Surrogate-model predictions

Compound  Theory  Ideal work of separation [J/m²]
tetragonal AgIn₅Se₈(001) on top of orthorhombic SrHfO₃(010)  estimated r2SCAN+rVV10  0.68
P-4m2 InGaSb2(001) [zincblende (100)] on Pnnm CaCl2(100)  estimated r2SCAN+rVV10  0.23
I41md TaP(101) on Fm-3m VN(100)  estimated r2SCAN+rVV10  1.68
Fm-3m AcH2(111) on P63/mmc PtSn(10-10)  estimated r2SCAN+rVV10  1.45